Surrogate-model predictions

| formula | functional | remark | W_sep [J/m²] |
|---|---|---|---|
| orthorhombic Cs2S(100) on top of cubic BN(100) | ML-r2SCAN+rVV10 | - | 1.1 |
| Ca-ended orthorhombic perovskite-structured CaSnO3(010)–RuAl(110) interface | ML-r2SCAN+rVV10 | this method failed a lab check: a work of adhesion's change between two substrates | 1.1 |